All results below come from a machine-learned surrogate that estimates what the named method would give; none is a calculation or measurement. Some random noise has been added.

Note that the estimated r2SCAN segregation energy (negative when the best interface site is more stable than a site inside the semiconductor) for Bi substituting for Si sitting between the ZrSi2 film and the Si(110) surface (remark: an idealized interface) is -1.8 eV.
Estimated r2SCAN predicts the interface segregation energy (lowest-energy interface site minus semiconductor bulk site) for the Zn-on-Si substitution at the CaGe2 (CaSi2 type)/Si(111) interface (remark: an idealized interface) to be -0.8 eV.
The estimated r2SCAN data give the solute segregation energy (energy with the dopant at its preferred interface site less that with it in the semiconductor) for interstitial Hf at the interface that Si(001) forms with TiAl2 (remark: an idealized interface) as about -2.5 eV.
We consider the Al_Ge substitutional defect at the buried interface of ScCu-covered Ge(110) (remark: an idealized interface), for which the estimated r2SCAN interfacial dopant segregation energy is -0.7 eV.
Our estimated r2SCAN estimate of the interfacial segregation energy for an interface between V5Si3 and SiGe(110) containing substitutional Al (remark: an idealized interface) is about -0.8 eV.
Estimated interfacial segregation energy for the Mn interstitial at the interface that Si(110) forms with Er3Si5 (remark: an idealized interface) (estimated r2SCAN): -2.59 eV.
Estimated r2SCAN | one Na atom in an interstitial position at the interface of amorphous Ta0.7La0.3O2.2 on Si(001) (remark: an idealized interface; a learned potential made the glass) | bulk-to-interface segregation energy | -3.4 eV
The best-site segregation energy (interface minus semiconductor interior) obtained with estimated r2SCAN for one W atom in an interstitial position at the plane of contact between LaGe (relaxed from COD 7222537) and Si(001) (remark: an idealized interface) is about -1.9 eV.
For a single Hf interstitial at the boundary between Si(111) and a film of HfNi2Si2 (relaxed from COD 1539240) (remark: an idealized interface), the estimated r2SCAN bulk-to-interface transfer energy (dopant energy at the best interface site minus that in the semiconductor) is about -3.4 eV.
Method: estimated r2SCAN; property: segregation energy (negative when the best interface site is more stable than a site inside the semiconductor); structure: the Cl_i defect at the interface that Si(111) forms with ZrW2 (remark: an idealized interface); value: -3.08 eV.
Estimated r2SCAN | Te on a host lattice site at the interface between TiOs and Si(111) (remark: an idealized interface) | segregation energy (minimum dopant energy over interface sites minus its energy within the semiconductor) | -2.33 eV
The estimated r2SCAN number for the segregation energy per dopant atom of Bi substituting for Si at an interface site in the HfRu/Si(001) stack (remark: an idealized interface) is -0.7 eV.
The estimated r2SCAN prediction for the dopant segregation energy (positive if the dopant prefers the semiconductor interior to every interface site) of a single Ni interstitial located at the Ge(001)/amorphous Lu2O3 boundary (remark: an idealized interface; a learned potential made the glass) is -0.4 eV.
Here the interfacial segregation energy for the RuZn3 (relaxed from COD 7007706)/Si(001) heterointerface hosting an extra W atom between lattice sites (remark: an idealized interface) is given by estimated r2SCAN as about -2.9 eV.
